| formula | space group | theory | second-order elastic constant C$_{11}$ [GPa] |
|---|---|---|---|
| TiV6WO14 | Fdd2 | ML-r2SCAN | 344 |
| HfSb$_{2}$ | P4/nmm | ML-r2SCAN | 144 |
| Pr$_{5}$Y$_{4}$Sn$_{3}$B | I4/mcm | ML-r2SCAN | 96 |
| CoRuSb$_{4}$ | I422 | ML-r2SCAN | 208 |
| La$_{6}$SbAs$_{2}$S$_{3}$ | C2/m | ML-r²SCAN+rVV10 | 142 |
| TbCoAg$_{5}$ | P4/mmm | ML-r2SCAN | 135 |
| H2TiSc | I4mm | ML-r2SCAN | 174 |
| La7Mn6Al3Au3 | Cmmm | ML-r2SCAN | 92 |
| Pb$_{3}$Sb$_{2}$(PO$_{4}$)$_{4}$ | P2$_{1}$/c | ML-r²SCAN+U | 78 |
| LaPd$_{2}$MgSb | P4/nmm | ML-r2SCAN | 126 |
| Ta$_{2}$Ru$_{2}$AlSb | I$\bar{4}$2d | ML-r2SCAN | 299 |
| ScMgAgSn | Amm2 | ML-r2SCAN | 111 |
| La4GdZnFe5Pt3 | P4/m | ML-r2SCAN | 110 |
| Sr$_{3}$CaIr$_{2}$O$_{9}$ | P$\bar{3}$m1 | ML-r2SCAN | 262 |
| SrAg2Ga3 | P4/nbm | ML-r2SCAN | 88 |
| NbRh$_{2}$Cu | P2$_{1}$/c | ML-r2SCAN | 358 |
| NaBO$_{2}$ | I$\bar{4}$2d | ML-r2SCAN | 307 |
| Ru4Y3B2 | P4/mmm | ML-r2SCAN | 271 |
| Li4CoO3 | Cc | ML-r²SCAN+U | 155 |
| Ba12La9Ni2Pd6Pt2 | C2/m | ML-r2SCAN | 34 |
| Mg$_{6}$Ti$_{2}$VPd$_{2}$Pt$_{2}$ | P$\bar{3}$m1 | ML-r2SCAN | 182 |
| Tb$_{2}$IrAl$_{6}$Ge$_{4}$ | R$\bar{3}$m | ML-r2SCAN | 173 |
| ZrTi$_{4}$S$_{8}$ | R$\bar{3}$m | ML-r2SCAN | 155 |
| Rh$_{4}$CuIn$_{5}$ | P4/mmm | ML-r2SCAN | 198 |
| Sc2NiIr8 | P4/mmm | ML-r2SCAN | 399 |
| B$_{3}$Ti$_{2}$Al | P4/mmm | ML-r2SCAN | 464 |
| Pt$_{2}$Ge$_{4}$Sb | R$\bar{3}$m | ML-r2SCAN | 142 |
| Ag$_{2}$Zn$_{7}$P$_{2}$ | Immm | ML-r2SCAN | 131 |
| Zr$_{2}$TiNbSb$_{2}$ | P4/mmm | ML-r2SCAN | 151 |
| Rb$_{2}$Ca$_{4}$Cu$_{5}$S$_{9}$ | I$\bar{4}$2d | ML-r2SCAN | 93 |
| Zr$_{2}$Ga$_{5}$ | P4/mbm | ML-r2SCAN | 195 |
| Li15PdTe8 | P42/mcm | ML-r2SCAN | 51 |